Within ML-r²SCAN+rVV10, amorphous Zn17.3Ga14.2In8.4Mg4.4O55.7 (remark: a learned potential made the glass) is found to have a density of 5.5 g/cm3.
Mg2In2SeS4 (P-3m1) (at 300 K) was studied in ML-r²SCAN+rVV10, where its k_L (no isotope scattering) equals 6 W/m·K.
Within ML-r²SCAN+rVV10 with HSE06 band edges, TiSi(110) (Pnma) deposited on BaZnO2(10-10) (P3_121) (remark: this method failed a lab check) is found to have an n-type SBH of 1.0 eV.
Within ML-HSE, GaSe(SeH) (Pmn21) is found to have a formation energy from the elements of -0.4 eV/atom.